Crystal	Symmetry	Case	Method	DFT-r2SCAN adsorption energy of atomic nitrogen [eV]
tetragonal NiAl	P4/mmm	(102) surface plane	ML-r2SCAN meta-GGA	-0.23